Estimated by a model fitted to DFT

fcc Rh(111) on a cubic LaSb(100) substrate by ML-estimated r²SCAN+rVV10 -> work of separation (WoS) 2.69 J m⁻²